Compound  Theory  Remark  Electron barrier [eV]
Zr on AlGaN2(10-10)  ML-r2SCAN with HSE06 band edges  this method failed a lab check  1.55
YPd3 on InP(001)  ML-r2SCAN with HSE06 band edges  this method failed a lab check  0.28
Nb3Ga2–AlSb (001) interface  ML-r2SCAN with HSE06 band edges  this method failed a lab check  1.03
ErAs–6H-SiC (0001) interface  ML-r2SCAN with HSE06 band edges  this method failed a lab check; 4f levels left out  1.39
RhTe2–3C-SiC (110) interface  ML-r2SCAN with HSE06 band edges  this method failed a lab check  0.48
MgCu2 on O-terminated diamond(110)  ML-r2SCAN with HSE06 band edges  this method failed a lab check  3.79
Sc5Si3–CdZnTe2 (110) interface  ML-r2SCAN with HSE06 band edges  this method failed a lab check  0.30
ScCu2Ga–Si (111) interface, with interfacial C  ML-r2SCAN with HSE06 band edges  this method failed a lab check  0.26
TaNi3 on ZnSe(001)  ML-r2SCAN with HSE06 band edges  this method failed a lab check  1.32
YGe–H-terminated diamond (111) interface  ML-r2SCAN with HSE06 band edges  this method failed a lab check  3.72
Au2Ga–In2AsP (110) interface  ML-r2SCAN with HSE06 band edges  this method failed a lab check  0.09
Hf2Si–AlP (001) interface  ML-r2SCAN with HSE06 band edges  this method failed a lab check  0.50
LaRh2 on Si(001), with segregated W  ML-r2SCAN with HSE06 band edges  this method failed a lab check  0.52
Mg2Y on 4H-SiC(000-1)  ML-r2SCAN with HSE06 band edges  this method failed a lab check  1.68
CaAl2–SiGe (110) interface  ML-r2SCAN with HSE06 band edges  this method failed a lab check  0.65
HfPd3 on 4H-SiC(000-1)  ML-r2SCAN with HSE06 band edges  this method failed a lab check  1.21